Surrogate-model predictions for materials that may not exist:

film of orthorhombic RuB<sub>2</sub>(100) on cubic SiC<sub>2</sub>N<sub>4</sub>(111) by ML-r²SCAN+rVV10 -> interface dipole 0.93 eV
AmHfCl7 in P21 by ML-r²SCAN shifted to the HSE06 gap -> onset of direct absorption at 10 per μm 3.97 eV
ordered EuSn<sub>0.5</sub>Ge<sub>0.5</sub> in Pbcm, No. 57 by ML-r²SCAN+rVV10 -> largest atomic moment 7.0 μB
Sn<sub>2</sub>NdRb<sub>4</sub>P<sub>6</sub>S<sub>21</sub> in C2, No. 5 by ML-r²SCAN+rVV10 shifted to the HSE06 gap (remark: 4f levels left out) -> predicted onset above band gap 0.154 eV
WGaAl4 in P6322 by ML-DFT-r2SCAN -> width of hyperbolic range 0.000 eV
intermetallic YGa<sub>2</sub>Bi<sub>3</sub> in Cmmm, No. 65 by ML-r²SCAN+rVV10 -> resistivity times mean free path along worst axis 30.2 ×10⁻¹⁶ Ω m²
Au5Pt5Cu2 in C2/m by ML-DFT-r2SCAN -> least unscreened plasma energy over polarisations 5.07 eV
Ba8Sb5Te in I-4 by ML-r²SCAN+rVV10 -> highest plasma frequency 1.27 eV
PaClS<sub>2</sub> in R3m, No. 160 by ML-r²SCAN+rVV10 -> electron mass (in the ab plane) 9.0 m_e
lead hafnium oxide (Pb<sub>4</sub>HfO<sub>6</sub>) in Cc, No. 9 by ML-DFT-r2SCAN -> total infrared intensity 10909 km/mol
Zn3MgY2Sb2O12 in R3 by ML-DFT-r2SCAN -> electron polaron mass 0.53 m_e
C<sub>6</sub>H<sub>2</sub>F<sub>3</sub>Br in P2<sub>1</sub>/c, No. 14 by ML-r²SCAN+rVV10 shifted to the HSE06 gap -> onset of direct absorption at 10 per μm 4.85 eV